- a-Al₁₆.₅Si₁₃Sr₉.₈O₆₀.₆: ML-DFT-r2SCAN (remark: a learned potential made the glass) predicted band gap including tail states 4.26 eV
- amorphous Si94Ti6 oxynitride with 26% N: ML-DFT-HSE06 (remark: a learned potential made the glass) predicted band gap including tail states 3.39 eV
- a-Si₂₉.₆Y₄.₄O₆₅.₉: ML-DFT-HSE06 (remark: a learned potential made the glass) predicted band gap including tail states 6.09 eV
- amorphous Si74Mg26 oxynitride with 18% N: ML-DFT-HSE06 (remark: a learned potential made the glass) predicted band gap including tail states 4.65 eV
- a-Si₂₀.₈Mg₂₀Ti₂.₆O₃₆.₂N₂₀.₄: ML-DFT-HSE06 (remark: a learned potential made the glass) predicted band gap including tail states 3.56 eV
- a-Y₂₀.₅Si₁₈.₉O₄₄.₂N₁₆.₃: ML-DFT-HSE06 (remark: a learned potential made the glass) predicted band gap including tail states 4.40 eV
- a-GeAsSbTe (atomic ratio Ge:As:Sb:Te = 34:20:14:32): ML-r²SCAN+D3 (remark: a learned potential made the glass) predicted Eg excluding tail states 1.01 eV
- amorphous Al75La15Si10 oxide: ML-DFT-HSE06 (remark: a learned potential made the glass) predicted band gap including tail states 5.39 eV
- a-SiTeSe (atomic ratio Si:Te:Se = 5:33:62): ML-r²SCAN+D3 (remark: a learned potential made the glass) predicted Eg excluding tail states 1.22 eV
- a-Sb₁₈Si₆Te₇₆: ML-r²SCAN+D3 (remark: a learned potential made the glass) predicted Eg excluding tail states 0.92 eV
- amorphous Si45Pt28Mg22Zr5 oxide: ML-DFT-r2SCAN (remark: a learned potential made the glass) predicted band gap including tail states 3.21 eV
- amorphous Ge30Te9S61: ML-r²SCAN+D3 (remark: a learned potential made the glass) predicted Eg excluding tail states 2.00 eV
- a-GeAsS (atomic ratio Ge:As:S = 23:21:56): ML-r²SCAN+D3 (remark: a learned potential made the glass) predicted Eg excluding tail states 2.06 eV
- a-SiAsTeS (atomic ratio Si:As:Te:S = 22:40:29:9): ML-DFT-HSE06 (remark: a learned potential made the glass) predicted Eg excluding tail states 1.76 eV
- amorphous Al38Ti28As21Mg13 oxide: ML-DFT-r2SCAN (remark: a learned potential made the glass) predicted band gap including tail states 3.17 eV
- amorphous Ge34Si18Ga11S37: ML-DFT-HSE06 (remark: a learned potential made the glass) predicted Eg excluding tail states 1.93 eV